# Machine-learning estimates for known or invented materials

ML-r2SCAN+U+rVV10 run on Cs₂NaMoCl₆ in Fm3̄m finished: estimated smallest direct band-gap energy E_g,dir = 3.4 eV
ML-hybrid DFT (HSE06) run on Ca₅SnSb₂ in Pnma finished: estimated smallest direct band-gap energy E_g,dir = 0.6 eV
ML-DFT (r2SCAN) run on Ag₈Mg₃Ga₄WF₂₈ in P1 finished: estimated smallest direct band-gap energy E_g,dir = 0.6 eV
ML-hybrid DFT (HSE06) run on K3SrLa4CuSeS8 in Pmm2 finished: estimated smallest direct band-gap energy E_g,dir = 2.1 eV
ML-r2SCAN+rVV10 run on Ca₄HfZr₃Se₁₂ in Cmcm finished: estimated smallest direct band-gap energy E_g,dir = 1.1 eV
ML-hybrid DFT (HSE06) run on B2O3 in Pc finished: estimated smallest direct band-gap energy E_g,dir = 9.2 eV
ML-r2SCAN+rVV10 run on SrPd(CN)₄ in I4/m finished: estimated smallest direct band-gap energy E_g,dir = 3.6 eV
ML-DFT (r2SCAN) run on magnesium hexafluorostannate (MgSnF₆) in Fm3̄m finished: estimated smallest direct band-gap energy E_g,dir = 6.3 eV